Estimated by a model fitted to DFT

Formula & Symmetry & Case & Theory & Migration barrier [eV] \\
\hline
3C-SiC & - & diffusion of Si-site N via Si vacancies, net charge 0 & estimated HSE06 hybrid DFT & 6.18 \\
C54 TiSi$_{2}$ & - & diffusion of Si-site Ag via Si vacancies & surrogate r2SCAN meta-GGA & 1.4 \\
rhombohedral LiTaO$_{3}$ & - & interstitial Pt ($\mathrm{Pt_{i}}$) diffusion, singly positive & ML-r2SCAN meta-GGA & 1.39 \\
zinc-blende ZnSe & - & interstitial Au ($\mathrm{Au_{i}}$) diffusion, singly negative & estimated r2SCAN meta-GGA & 0.78 \\
AlN & P63mc & B migration by the interstitial mechanism, wurtzite, charge +1 & ML-predicted HSE06 hybrid DFT & 1.31 \\
corundum Al$_{2}$O$_{3}$ & - & interstitial Mo ($\mathrm{Mo_{i}}$) diffusion, net charge +4 & ML-predicted r2SCAN meta-GGA & 3.79 \\
hexagonal La$_{2}$O$_{3}$ & - & interstitial Si ($\mathrm{Si_{i}}$) diffusion, doubly positive & ML-estimated r2SCAN meta-GGA & 1.53 \\
zinc-blende ZnTe & - & interstitial Al ($\mathrm{Al_{i}}$) diffusion, triply positive & ML-predicted HSE06 hybrid DFT & 1.08 \\
fluorite-type CoSi$_{2}$ & - & diffusion of Co-site Bi via Co vacancies & estimated r2SCAN meta-GGA & 3.07 \\
monoclinic ZrO$_{2}$ & - & interstitial N ($\mathrm{N_{i}}$) diffusion, singly positive & ML-predicted r2SCAN meta-GGA & 2.45 \\
rutile TiO$_{2}$ & - & diffusion of O-site Se via O vacancies, doubly positive & surrogate HSE06 hybrid DFT & 1.85 \\
wurtzite ZnO & - & interstitial Co ($\mathrm{Co_{i}}$) diffusion, singly positive & estimated r2SCAN meta-GGA & 0.75 \\